| Crystal | Symmetry | Case | Theory | Remark | Result |
|---|---|---|---|---|---|
| glassy Fe<sub>52</sub>Mo<sub>42</sub>P<sub>6</sub> | - | - | ML-r2SCAN meta-GGA | a learned potential made the glass; the modulus is about 15% above a fully relaxed glass's | Young's modulus 157 GPa |
| Y-W-In compound YW<sub>7</sub>In<sub>2</sub> | #139 | (001) surface plane | ML-RPBE | - | adsorption energy of CO by RPBE -0.42 eV |